Estimated by a model fitted to DFT

* α-Al2O3, (Ta_Al + Li_i) complex: ML-estimated HSE06 hybrid DFT binding energy (Ta_Al[+] + Li_i[+] → (Ta_Al-Li_i)[2+], energy cost of separating the pair) -0.26 eV
* wurtzite ZnO (P63mc), Ag on Zn's site next to Hf on Zn's site: ML-estimated HSE06 hybrid DFT binding energy (Ag_Zn[-] + Hf_Zn[2+] → (Ag_Zn-Hf_Zn)[+], energy cost of separating the pair) 1.06 eV
* BN (F-43m), (Na_B + Ni_B) complex: surrogate HSE06 hybrid DFT binding energy (Na_B[-] + Ni_B[-] → (Na_B-Ni_B)[2-], energy cost of separating the pair) 0.8 eV
* baddeleyite-type HfO2, (In_Hf + O_i) complex: ML-HSE06 hybrid DFT binding energy (neutral pair from neutral constituents, energy cost of separating the pair) 0.9 eV
* InP, (Fe_In + v_In) complex: estimated HSE06 hybrid DFT binding energy (Fermi level at the conduction band minimum, energy cost of separating the pair) -0.59 eV
* rutile GeO2 (P42/mnm), Si on Ge's site next to interstitial vanadium (V, which isn't a vacancy): ML-HSE06 hybrid DFT binding energy (Fermi level at the conduction band minimum, energy cost of separating the pair) 0.22 eV
* CaF2 (Fm-3m), (Sn_Ca + F_i) complex: surrogate HSE06 hybrid DFT binding energy (neutral pair from neutral constituents, energy cost of separating the pair) 3.84 eV
* ZrHfO4 (Pc), (As_O + Be_Hf) complex, chemically ordered alloy: ML-HSE06 hybrid DFT binding energy (As_O[3+] + Be_Hf[2-] → (As_O-Be_Hf)[+], energy cost of separating the pair) 3.5 eV
* cubic In2O3, (Ca_In + O_i) complex: ML-HSE06 hybrid DFT binding energy (Ca_In[-] + O_i[2+] → (Ca_In-O_i)[+], energy cost of separating the pair) 1.68 eV
* β-Ga2O3, (Cd_Ga + O_i) complex: ML-estimated HSE06 hybrid DFT binding energy (Cd_Ga[+] + O_i[+] → (Cd_Ga-O_i)[2+], energy cost of separating the pair) 0.39 eV
* C (Fd-3m), (Fe_C + O_i) complex: ML-predicted HSE06 hybrid DFT binding energy (Fermi level at the valence band maximum, energy cost of separating the pair) 2.09 eV
* alpha-quartz SiO2, (Ca_Si + Na_i) complex: ML-HSE06 hybrid DFT binding energy (Fermi level at the conduction band minimum, energy cost of separating the pair) 0.63 eV
* cuprite Cu2O, B on Cu's site next to C on Cu's site: estimated HSE06 hybrid DFT binding energy (Fermi level at the conduction band minimum, energy cost of separating the pair) 0.63 eV
* ZnGaInO4 (P2/m), (Ca_Ga + Mg_Ga) complex, chemically ordered alloy: estimated HSE06 hybrid DFT binding energy (neutral pair from neutral constituents, energy cost of separating the pair) 0.43 eV
* AlN, (Mg_Al + Mo_Al) complex: ML-predicted HSE06 hybrid DFT binding energy (Mg_Al[-] + Mo_Al[-] → (Mg_Al-Mo_Al)[2-], energy cost of separating the pair) -0.41 eV
* cubic Y2O3 (Ia-3), (Te_O + C_i) complex: ML-predicted HSE06 hybrid DFT binding energy (Te_O[0] + C_i[-] → (Te_O-C_i)[-], energy cost of separating the pair) 0.62 eV
* GaN, (Fe_Ga + Ti_Ga) complex: ML-predicted HSE06 hybrid DFT binding energy (Fe_Ga[-] + Ti_Ga[+] → (Fe_Ga-Ti_Ga)[0], energy cost of separating the pair) 0.71 eV
* Ge, (As_Ge + Na_i) complex: ML-HSE06 hybrid DFT binding energy (As_Ge[+] + Na_i[+] → (As_Ge-Na_i)[2+], energy cost of separating the pair) -0.32 eV
* GaAs, (As_Ga + Cl_i) complex: ML-estimated HSE06 hybrid DFT binding energy (As_Ga[+] + Cl_i[0] → (As_Ga-Cl_i)[+], energy cost of separating the pair) 1.08 eV
* tungstenite (WS2) (P6_3/mmc), (In_W + Nb_W) complex: ML-predicted HSE06 hybrid DFT binding energy (In_W[2-] + Nb_W[-] → (In_W-Nb_W)[3-], energy cost of separating the pair) -1.06 eV
* GaP, (Sn_Ga + Ta_Ga) complex: ML-predicted HSE06 hybrid DFT binding energy (neutral pair from neutral constituents, energy cost of separating the pair) 0.41 eV
* sinoite (Si2N2O), (B_Si + O_N) complex: ML-estimated HSE06 hybrid DFT binding energy (B_Si[-] + O_N[-] → (B_Si-O_N)[2-], energy cost of separating the pair) -0.53 eV
* 4H-SiC (P63mc), Mg on Si's site next to N on Si's site: ML-HSE06 hybrid DFT binding energy (Mg_Si[0] + N_Si[+] → (Mg_Si-N_Si)[+], energy cost of separating the pair) 1.01 eV
* baddeleyite (ZrO2), (F_O + O_i) complex: ML-HSE06 hybrid DFT binding energy (F_O[+] + O_i[0] → (F_O-O_i)[+], energy cost of separating the pair) 0.06 eV